Estimated by a model fitted to DFT

{"compound": "Ir (001) coating on orthorhombic perovskite-structured CaSnO3 (001)", "method": "ML-predicted r²SCAN+rVV10", "remark": "this method failed a lab check: a work of adhesion's change between two substrates", "interfacial cleavage energy [J/m^2]": 2.24}
{"compound": "hexagonal Ru (10-11)/cubic Ti3AlN (110)", "method": "ML-predicted r²SCAN+rVV10", "work of separation (WoS) [J/m^2]": 5.46}